Estimated by a model fitted to DFT

{"formula": "NbIr3(100)/ScPtSb(100) interface", "xc": "estimated r²SCAN+rVV10", "remark": "this method failed a lab check: work of separation", "ideal work of separation (W_sep) [J/m2]": 3.25}
{"formula": "HfC(100)/TiW(110) [bcc (110)] interface", "xc": "estimated r²SCAN+rVV10", "ideal work of separation (W_sep) [J/m2]": 3.65}
{"formula": "Cu3Au(111)/Ga4GeO8(20-1) interface", "xc": "estimated r²SCAN+rVV10", "remark": "this method failed a lab check: work of separation", "ideal work of separation (W_sep) [J/m2]": 0.68}
{"formula": "Pm-3m TmMg(110) on Im-3m Nb(100)", "xc": "estimated r²SCAN+rVV10", "ideal work of separation (W_sep) [J/m2]": 2.9}
{"formula": "Hf5Si3(10-10)/Ni(100) interface", "xc": "estimated r²SCAN+rVV10", "ideal work of separation (W_sep) [J/m2]": 4.92}
{"formula": "Si(111)/CaCd2As2(0001) interface", "xc": "estimated r²SCAN+rVV10", "ideal work of separation (W_sep) [J/m2]": 1.63}
{"formula": "MnPt(101)/NbSb2(20-1) interface", "xc": "estimated r²SCAN+rVV10", "ideal work of separation (W_sep) [J/m2]": 2.26}
{"formula": "Pm-3m LaPd3(111) on Pm-3m Ti3AlN(111)", "xc": "estimated r²SCAN+rVV10", "ideal work of separation (W_sep) [J/m2]": 3.26}
{"formula": "I4/mmm WSi2(001) on I-42d ZnGeAs2(110)", "xc": "estimated r²SCAN+rVV10", "remark": "this method failed a lab check: work of separation", "ideal work of separation (W_sep) [J/m2]": 1.59}
{"formula": "Li(100)/SiS2(010) interface", "xc": "estimated r²SCAN+rVV10", "remark": "this method failed a lab check: work of separation", "ideal work of separation (W_sep) [J/m2]": 0.46}
{"formula": "PdSi(101)/TiSi(001) interface", "xc": "estimated r²SCAN+rVV10", "ideal work of separation (W_sep) [J/m2]": 2.47}
{"formula": "I4/mcm Hf2Si(001) on Fm-3m K2PtCl6(100)", "xc": "estimated r²SCAN+rVV10", "remark": "this method failed a lab check: work of separation", "ideal work of separation (W_sep) [J/m2]": 2.2}
{"formula": "TiRe(110)/SrTa2O6(001) interface", "xc": "estimated r²SCAN+rVV10", "remark": "this method failed a lab check: work of separation", "ideal work of separation (W_sep) [J/m2]": 2.07}
{"formula": "Fm-3m NbN(100) on P4/nmm TmOI(001)", "xc": "estimated r²SCAN+rVV10", "remark": "this method failed a lab check: work of separation", "ideal work of separation (W_sep) [J/m2]": 0.61}
{"formula": "Fe(100)/NdCd(100) interface", "xc": "estimated r²SCAN+rVV10", "ideal work of separation (W_sep) [J/m2]": 3.06}
{"formula": "YH2(111)/In2Ge2O7(010) interface", "xc": "estimated r²SCAN+rVV10", "remark": "this method failed a lab check: work of separation", "ideal work of separation (W_sep) [J/m2]": 2.21}
{"formula": "BaZnF4(010)/ScAlN2(010) [wurtzite (10-10)] interface", "xc": "estimated r²SCAN+rVV10", "ideal work of separation (W_sep) [J/m2]": 1.12}
{"formula": "CoGa3(100)/Ba3P4(100) interface", "xc": "estimated r²SCAN+rVV10", "remark": "this method failed a lab check: work of separation", "ideal work of separation (W_sep) [J/m2]": 1.66}
{"formula": "t-ZrO2(101)/BaMg2P2(0001) interface", "xc": "estimated r²SCAN+rVV10", "ideal work of separation (W_sep) [J/m2]": 1.19}
{"formula": "Lu2Sn2O7(110)/Sr2GeSe4(100) interface", "xc": "estimated r²SCAN+rVV10", "ideal work of separation (W_sep) [J/m2]": 1.05}
{"formula": "interface between V(110) and N-terminated TaN(0001) (tungsten carbide type)", "xc": "estimated r²SCAN+rVV10", "remark": "this method has passed no lab check, and failed one on pairs that react", "separation work [J/m2]": 7.01}
{"formula": "I4/mcm CoSn2(110) on Fddd TiGe2(111)", "xc": "estimated r²SCAN+rVV10", "ideal work of separation (W_sep) [J/m2]": 1.82}
{"formula": "Cmcm CaPtO3(011) on P63/mmc K3Sb(10-11)", "xc": "estimated r²SCAN+rVV10", "ideal work of separation (W_sep) [J/m2]": 1.35}
{"formula": "Pm-3m Pd3Sn(110) on I4/mcm W2B(001)", "xc": "estimated r²SCAN+rVV10", "ideal work of separation (W_sep) [J/m2]": 4.31}
{"formula": "P4/mmm MnPd(001) on I-42d CaGeN2(001)", "xc": "estimated r²SCAN+rVV10", "remark": "this method failed a lab check: work of separation", "ideal work of separation (W_sep) [J/m2]": 2.94}
{"formula": "Zr2InN(0001)/Hf(10-10) interface", "xc": "estimated r²SCAN+rVV10", "ideal work of separation (W_sep) [J/m2]": 3.59}
{"formula": "interface between Rh(111) and B-terminated CuAl2-type W2B(001)", "xc": "estimated r²SCAN+rVV10", "remark": "this method has passed no lab check, and failed one on pairs that react", "separation work [J/m2]": 4.95}
{"formula": "Ba3In2O6(001)/PbSe(100) interface", "xc": "estimated r²SCAN+rVV10", "ideal work of separation (W_sep) [J/m2]": 1.15}
{"formula": "TiO2(100) [P42/mnm]/RbTmS2(10-14) interface", "xc": "estimated r²SCAN+rVV10", "ideal work of separation (W_sep) [J/m2]": 0.7}
{"formula": "Sb2S3(100)/Mg2Ge(110) interface", "xc": "estimated r²SCAN+rVV10", "ideal work of separation (W_sep) [J/m2]": 0.79}
{"formula": "Pt(111)/YI3(0001) interface", "xc": "estimated r²SCAN+rVV10", "remark": "this method failed a lab check: work of separation", "ideal work of separation (W_sep) [J/m2]": 0.59}
{"formula": "ZrTe2(0001)/Ti2Se(010) interface", "xc": "estimated r²SCAN+rVV10", "ideal work of separation (W_sep) [J/m2]": 1.22}